Compound & Space group & Theory & Normalized volume derivative of the magnetic moment, (V/M)(dM/dV) \\
\hline
KMgNiAtO$_{6}$ & P312, no. 149 & ML-r2SCAN+U & -0.05 \\